| compound | symmetry | case | theory | result |
|---|---|---|---|---|
| KCr2F12 | P-1 | - | ML-r2SCAN+U | bulk modulus 15.5 GPa |
| Nd2ScInO6 | P31m | O migration by the vacancy mechanism, charge: -2, path: the easiest | ML-HSE06 on a learned potential's paths | migration barrier 0.61 eV |
| ScIr2Si4 | Pnma, orthorhombic | - | ML-r2SCAN meta-GGA | bulk modulus 179 GPa |
| BaLiMn2N4 | P42/mcm, tetragonal | - | ML-r2SCAN meta-GGA | predicted band gap 0.00 eV |